Estimates, from a fitted model

Columns: ML-estimated hardness H [gigapascals]; ML-estimated formation enthalpy [eV/atom]; ML-estimated volume per atom [Å³ per atom]; ML-estimated Young's modulus [gigapascals]
Ca10NbIr2 = 1.37 -0.23 34.2 34.4
Nb0.0465Cu0.01Bi0.01Te1.98Ir0.8835Pt0.03S0.04 = 2.54 -0.32 24.0 89
Sr3B4 = 6.2 -0.25 20.3 82
Ti0.91W0.09C = 31.1 -0.93 10.45 477
Gd3Tm2P5 = 5.6 -1.73 22.7 140
Ti0.59Hf0.41C = 26.9 -1.00 11.46 441
PbO0.95Br0.05 = 1.83 -1.15 20.2 43.6
Sm3Al5O12 = 15.3 -3.65 11.13 262
Au5CoPdFeMnNi = 2.70 -0.08 15.02 132
Pr5Mg5Al12Fe4Si6 = 6.5 -0.46 18.22 144
HfNbNi = 7.9 -0.29 16.82 158
Pr2Ni14B [P42/mnm] = 5.9 -0.24 12.87 179
SnCuP = 4.20 -0.13 19.92 91
Zr3Al4 = 7.1 -0.59 18.69 182
Hf5AgSn3 = 3.59 -0.48 21.1 153
Lu5Si4 = 7.1 -0.83 21.2 148
Y0.01Zn2.99Sb2 = 1.44 -0.12 23.8 49.4
S2SnAu [P63/mmc] = 1.66 -0.33 22.2 49.4
W3I = 4.93 0.20 19.34 127
La2.73Ho0.27NbO7 = 6.3 -3.60 14.78 164
Ta0.65Zr0.35C = 23.5 -0.90 11.52 498
Ca0.1Rh0.9 = 2.64 -0.10 14.93 283
Ba8Al16Ge30 [Pm-3n] = 4.27 -0.38 23.3 74
WC2 = 34.1 -0.09 9.29 675